At the ML-r2SCAN meta-GGA level, CaBe12Nb12W3C18 in Cc, monoclinic shows a room-temperature resistivity of 61 uOhm cm.
At the ML-r2SCAN meta-GGA level, Al2Zn35CdTe11Se28 in P-1 shows an electronic contribution to the dielectric constant from r2SCAN of 6.8.